formula	symmetry	case	functional	remark	result
hexagonal TiS2(10-10) surface	P63/mmc	from the bulk band edges	ML-HSE06 hybrid DFT	-	ionization energy 6.31 eV
YScGaSbO7	Ima2	(101) surface	ML-r2SCAN meta-GGA	-	ionization energy 6.39 eV
Si8Sb25Te6Se61 glass (at.%)	-	-	an ML model of a learned potential	-	density 4.71 g/cm³
tetragonal SrAu4SnSb2	P4/mmm	-	ML-r2SCAN+rVV10	-	estimated band gap 0.00 eV
Ni5Zn3Ge2	R-3m	-	ML-r2SCAN meta-GGA	-	bulk modulus 170 GPa
monoclinic Sr2Ca17	C2/m	-	ML-r2SCAN meta-GGA	-	bulk modulus 16.4 GPa
cubic NiBe3	Fm-3m	-	ML-r2SCAN meta-GGA	-	phonon-limited resistivity at 300 K 7.6 μΩ cm
In0.75Ga0.25As0.0625P0.9375/GaSb, strained to InP (001)	-	-	ML-HSE06+SOC	this method failed a lab check	hole barrier from the first layer into the second -1.14 eV
cubic Na3SbTe3	P213	-	ML-r2SCAN meta-GGA	-	static dielectric constant 13.9
Pd(111) deposited on monazite-type LaPO4(001)	-	-	ML-r2SCAN+rVV10 with HSE06 band edges	-	electron barrier 3.96 eV
orthorhombic BaGaH5	P212121	substitutional zirconium impurity at the gallium site	ML-HSE06 hybrid DFT	further charges may be stable	transition level above valence band (0/-1) 3.94 eV
triclinic SrCo(CO3)2	P-1	-	ML-r2SCAN+U	without LO-TO splitting	highest zone-center phonon 1457 cm⁻¹
BaHf0.25Sn0.75O3/La0.5Bi0.5YO3 on PbHf0.5Ti0.5O3(001)	-	-	an ML model of a dielectric-dependent hybrid+SOC	this method failed a lab check	electron barrier from the first layer into the second 0.94 eV
Y59Sb22Se19 glass (at.%)	-	-	ML-r2SCAN+rVV10	a learned potential made the glass	Young's modulus 60 GPa
cubic TiTa3Re2C	Fd-3m	-	ML-r2SCAN meta-GGA	-	bulk modulus 271 GPa
rhombohedral CoSnO3	R-3	-	ML-r2SCAN+U	without LO-TO splitting	highest zone-center phonon 637 cm⁻¹
La3TiIn4	Cmcm	(021) surface	ML-r2SCAN meta-GGA	-	work function 3.12 eV
film of Al3Re on a-Al2O3, interfacial oxygen 7 nm⁻²	-	-	ML-r2SCAN meta-GGA	a learned potential made the glass; this method failed a lab check	effective work function 3.65 eV
tetragonal CaMg2Sb2(103) surface	I4/mmm	from the bulk band edges	ML-HSE06 hybrid DFT	-	ionization energy 4.01 eV
tetragonal CuIn3P2Te2	P-4m2	substitutional carbon impurity at the phosphorus site	ML-HSE06 hybrid DFT	further charges may be stable	transition level above valence band (0/-1) 0.02 eV
hexagonal Rb3As	P63/mmc	-	ML-r2SCAN meta-GGA	without LO-TO splitting	highest zone-center phonon 122 cm⁻¹
monoclinic PaFeWO7	C2/c	neutral oxygen vacancy, O-rich	ML-r2SCAN meta-GGA	-	formation energy 3.88 eV
film of crystalline NbTi on a-ZrO2	-	-	ML-r2SCAN meta-GGA	a learned potential made the glass	unrelaxed work of separation 4.21 J/m²
rhombohedral Sr6Li9Ti2Co3As2(11-20) surface	R-3m	-	ML-r2SCAN+rVV10	-	work function 2.57 eV